Estimates, from a fitted model

Columns: ML-estimated bandgap [eV]; ML-estimated thermal conductivity [W/m·K]; ML-estimated Debye temperature Θ_D [K]; ML-estimated zero-frequency dielectric constant; ML-estimated modulus of elasticity [GPa]
NaY0.95Ce0.05I4O12: 4.30 1.0 250 11.0 48.2
C0.99N0.01: 4.60 1100 2000 5.6 934
Cu1.122Li0.1Ga5.187Se7.591: 1.87 2.8 260 10.3 64
Li2Sb3P3O13: 4.38 2.0 340 10.8 63
Cd0.9Ir0.1Sb [Pbca]: 0.33 1.4 190 25.1 60
Pt0.9Ti0.1S3: 1.19 8 230 11.1 51
Sb0.15P0.85Ga: 1.83 17 400 12.1 124
Y3AgGeSe7: 1.90 0.8 240 15.5 73
SiSb0.9Bi0.1Se: 1.07 1.5 200 15.2 37.6
N3H12Rh0.8Cr0.2O8: 2.94 1.6 330 4.65 27.7
RbHoZnSe3 [Cmcm]: 2.52 1.2 190 11.1 44.6
Cs3Bi0.62In1.38Br9 [P-3m1]: 2.70 0.28 120 9.6 18.1
LiSb5Se8: 0.99 0.77 190 83 40.2
Zn2NCl0.78I0.22: 3.11 3.0 300 9.1 83
Ba1.2348Eu0.5292H2.529I: 2.12 1.5 200 10.5 42.5
GaH6Li3 [P2_1/c]: 4.10 2.9 510 10.1 49.4
Cs2BiAgBr1.78I4.22 [Fm-3m]: 1.98 0.29 120 12.8 21.1
InHg4As1.97Br4.03: 1.90 0.39 120 16.9 27.3
RbNi2BBr2O3: 3.47 2.6 230 5.1 39.3
CuInS0.35Se1.65: 1.02 2.7 230 12.4 60
Ca2HgSe3: 2.07 0.9 200 15.2 55
ZrS0.3Se1.7: 1.15 4.4 220 39.6 59
Cs2KIBr2: 6.04 0.65 130 6.0 17.1
SrSc2Te0.44S3.56: 2.04 2.1 340 16.6 92